{"compound": "Sr₃SnCl₂", "space_group": "C2/c, no. 15", "method": "ML-r2SCAN+rVV10", "bulk modulus B0 [GPa]": 28}
{"compound": "Ca4Sr3ZnHf8O24", "space_group": "Pmc21", "system": "(100) surface", "method": "ML-r2SCAN", "VBM depth below vacuum [eV]": 5.5}
{"compound": "AlSb(111)A on a SrSnO₃(010) substrate", "method": "ML-r2SCAN+rVV10 with HSE06 band edges", "valence band offset (AlSb relative to SrSnO₃) [eV]": 3.2}
{"compound": "InGaP₂", "space_group": "P-4m2, no. 115", "system": "V_In migration, ion charge: 3, path: the easiest", "method": "ML-HSE06 on a learned potential's paths", "activation barrier for hopping [eV]": 1.7}
{"compound": "Cs₃NaAgBr₅", "space_group": "Pnma, no. 62", "method": "ML-r2SCAN+rVV10", "remark": "without LO-TO splitting", "highest optical phonon frequency at Γ [cm-1]": 185}
{"compound": "Ibam SiSe2(010) on I-42m Cu2CdSnS4(001)", "method": "ML-r2SCAN+rVV10 with HSE06 band edges", "valence band offset (SiSe₂ relative to Cu₂CdSnS₄) [eV]": -1.4}
{"compound": "Sr₂Pt₄SnAs₃", "space_group": "P-4m2, no. 115", "method": "ML-r2SCAN", "estimated bandgap energy [eV]": 0.0}
{"compound": "GdNb₆Ag₆", "space_group": "Immm, no. 71", "method": "ML-r2SCAN", "Drude plasma frequency [eV]": 3.7}
{"compound": "Os(0001) on MgO(001) (rock salt structure)", "method": "ML-r2SCAN+rVV10", "remark": "this method failed a lab check", "interfacial cleavage energy [J/m2]": 0.8}
{"compound": "K₃NaLiInF₆", "space_group": "Pna2₁, no. 33", "method": "ML-r2SCAN+rVV10", "electron effective mass [m0]": 1.3}
{"compound": "Sc₂(SeO₃)₃", "space_group": "P6₃/m, no. 176", "method": "ML-r2SCAN", "electron effective mass [m0]": 1.8}
{"compound": "SiS₂", "space_group": "Pna2₁, no. 33", "system": "Si vacancy (VSi)", "method": "ML-HSE06", "remark": "further charges may be stable", "(0/−1) defect level above the top of the valence band [eV]": 2.2}
{"compound": "BaSn2S5", "space_group": "Pmmn", "method": "ML-r2SCAN+rVV10", "electron effective mass [m0]": 0.4}
{"compound": "NaLi₃TiTeSe₃", "space_group": "Pnma, no. 62", "method": "an ML model of an optimally tuned hybrid with spin-orbit coupling", "estimated bandgap energy [eV]": 3.5}
{"compound": "CaZn₂O₃", "space_group": "Immm, no. 71", "system": "(110) surface, from the bulk band edges", "method": "ML-HSE06", "VBM depth below vacuum [eV]": 5.5}
{"compound": "amorphous Ge24As10Se66", "method": "ML-r2SCAN+rVV10", "remark": "a learned potential made the glass", "mass density [g cm⁻³]": 4.2}
{"compound": "amorphous Fe61Al18Hf15Zr6 oxide", "method": "ML-r2SCAN+rVV10", "remark": "a learned potential made the glass", "formation energy [eV per atom]": -2.7}
{"compound": "Na₂SeS", "space_group": "P-6m2, no. 187", "method": "ML-r2SCAN", "bulk modulus B0 [GPa]": 27}
{"compound": "Ba₃Bi₄O₁₂", "space_group": "Pmm2, no. 25", "system": "(110) surface", "method": "ML-r2SCAN", "work function [eV]": 5.0}
{"compound": "melt-quenched amorphous Si₀.₇₇Zr₀.₁₈B₀.₀₅O₀.₇₉N₀.₇₉", "method": "ML-r2SCAN+rVV10", "remark": "a learned potential made the glass", "Young's modulus [GPa]": 143}
{"compound": "amorphous SiO₂/HfO₂ gate stack with 50% In–50% Eu oxide dipole layer", "method": "ML-r2SCAN", "remark": "a learned potential made the glass; this method failed a lab check; the HfO2 is largely crystalline", "ΔVt [V]": -0.30}
{"compound": "Pm-3m CoAl(110) on P3121 GeO2(10-10)", "method": "ML-r2SCAN+rVV10 with HSE06 band edges", "remark": "this method failed a lab check", "electron injection barrier [eV]": 1.2}
{"compound": "PrCuPb", "space_group": "P6₃/mmc, no. 194", "method": "ML-r2SCAN", "bulk modulus B0 [GPa]": 69}
{"compound": "Sr₃La(TeN₂)₂F₅", "space_group": "Cm, no. 8", "system": "interstitial F (Fᵢ) diffusion, ion charge: -1, path: the easiest", "method": "ML-r2SCAN on a learned potential's paths", "activation barrier for hopping [eV]": 0.5}
{"compound": "AgBSe₂", "space_group": "Cc, no. 9", "method": "ML-r2SCAN+rVV10", "electron effective mass [m0]": 0.7}
{"compound": "C20H18N4O4", "space_group": "P-1", "system": "(-212) surface, from the bulk band edges", "method": "ML-HSE06", "VBM depth below vacuum [eV]": 6.0}
{"compound": "Li2MnCrO4", "space_group": "Ama2", "system": "Cr migration by the vacancy mechanism, charge: 3, path: the easiest", "method": "ML-r2SCAN on a learned potential's paths", "activation barrier for hopping [eV]": 2.3}
{"compound": "RbCaBiBr₆", "space_group": "P312, no. 149", "method": "ML-r2SCAN+rVV10", "electron effective mass [m0]": 1.4}
{"compound": "a-B₃₂Co₃₁Fe₃₀Ni₇", "method": "ML-r2SCAN", "remark": "a learned potential made the glass", "mass density [g cm⁻³]": 7.6}
{"compound": "MgY on Ga2AsSb(001)", "method": "ML-r2SCAN", "interfacial energy γ [J/m2]": -1.9}
{"compound": "melt-quenched amorphous La₂O₃-HfO₂-Al₂O₃-SiO₂ (molar ratio 37.7:40:16.2:6.2)", "method": "ML-r2SCAN with HSE06's shift", "remark": "a learned potential made the glass; this method failed a lab check", "estimated Tauc optical gap [eV]": 5.6}
{"compound": "Li₄VCo₃Ge₄", "space_group": "P-6, no. 174", "system": "neutral Ge vacancy (Vac_Ge), Ge-rich", "method": "ML-r2SCAN", "ΔEf [eV]": 2.2}